{"formula": "TiPo₃Te₈", "sg": "#206", "xc": "ML-HSEsol", "volume [Å³/atom]": 33.7}
{"formula": "CsMgH₃", "sg": "#221", "case": "at 300 K", "xc": "ML-DFT (r2SCAN)", "four phonon percent of heat carrying phonons scattering": 5.46}
{"formula": "monoclinic MgGeO₃(11-1)/GaSe(0001) (P6₃/mmc) interface", "xc": "ML-r2SCAN+rVV10 with HSE06 band edges", "conduction offset (film less substrate) [eV]": 0.36}
{"formula": "Ca₂PbBr₆", "sg": "#162", "xc": "ML-r2SCAN+rVV10", "vibrational free energy (100 K) [meV/atom]": 9.8}
{"formula": "HfRbTe", "sg": "#129", "xc": "ML-r2SCAN+rVV10", "resistivity times mean free path along worst axis [×10⁻¹⁶ Ω m²]": 500}
{"formula": "YCd₃PSe₃", "sg": "#160", "xc": "ML-DD-r2SCANH with spin-orbit coupling", "excess of the least direct gap over the band gap by DD-r2SCANH [eV]": 0.004}
{"formula": "Ag₄Au₃Zn₄", "sg": "#44", "xc": "ML-DFT (r2SCAN)", "sunlight absorbed by an opaque piece [%]": 19.1}
{"formula": "α-BaCu₂Se₂(001) grown on orthorhombic ZnSb(100)", "xc": "ML-r2SCAN+rVV10", "interface dipole [eV]": 0.02}
{"formula": "Hf₆Al₂C", "sg": "#225", "xc": "ML-DFT (r2SCAN)", "reflectance (dip in reflectance) [%]": 43.9}
{"formula": "Cu₃SnO₄", "sg": "#115", "xc": "ML-r2SCAN+rVV10", "interband ε2 (3 eV)": 1.95}
{"formula": "La₃Tc₃SnRu₆O₂₇", "sg": "#11", "xc": "ML-DFT (r2SCAN)", "cohesive energy [eV/atom]": 5.61}
{"formula": "Ca₃Al₃N₅", "sg": "#2", "xc": "ML-r2SCAN with spin–orbit coupling", "conduction spin splitting [meV]": 0.0}
{"formula": "CoSiO₃", "sg": "#62", "xc": "ML-r2SCAN+U", "electron density of states mass [m_e]": 21.5}
{"formula": "a-Ge₃₉Sb₆Te₅₅", "xc": "ML-r2SCAN+rVV10", "remark": "a learned potential made the glass", "mean bond length [Å]": 2.746}
{"formula": "delafossite-structured CuAlO₂(01−12)/Bi(0001) interface", "xc": "ML-r2SCAN+rVV10", "remark": "this method failed a lab check", "work of adhesion (at most twice the metal's surface energy) [J/m²]": 0.429}
{"formula": "Ag₈Zn₁₅Ga₈SnS₃₂", "sg": "#82", "xc": "ML-r2SCAN+rVV10", "vibrational free energy (600 K) [meV/atom]": -146}
{"formula": "Mn2Co2Rh2GaSi", "sg": "P-4m2", "xc": "ML-DFT (r2SCAN)", "predicted band gap with spin-orbit coupling [eV]": 0.00}
{"formula": "HTa₃O₆(TeO₃)₂", "sg": "#164", "xc": "ML-r2SCAN shifted to the HSE06 gap", "birefringence at long wavelengths": 0.141}
{"formula": "CuSO₄(170) slab", "sg": "#63", "xc": "ML-r2SCAN+U", "predicted gap at face [eV]": 0.86}
{"formula": "Mo₂GaW", "sg": "#127", "xc": "ML-DFT (r2SCAN)", "interband ε2 (2 eV)": 28.4}
{"formula": "Sc₂InSn₂", "sg": "#127", "xc": "ML-DFT (r2SCAN)", "unscreened plasma energy of free electrons [eV]": 3.42}
{"formula": "Rb3InO3", "sg": "C2/m", "xc": "ML-r2SCAN+rVV10", "elastic constant (C33) [GPa]": 61}
{"formula": "Mg₂CdTe₃", "sg": "#44", "xc": "ML-DFT (r2SCAN)", "electron polaron binding [meV]": 14}
{"formula": "CaAg₂GeF₈", "sg": "#10", "xc": "ML-DFT (r2SCAN)", "electron mass (along c) [m_e]": 0.58}